compound  symmetry  functional  formation enthalpy [eV atom⁻¹]
CsZr2(AsO4)3  Pmn21  ML-r2SCAN  -2.28
Ba3CeTi2Se3S6  P31m  ML-vdW-DF-cx  -1.79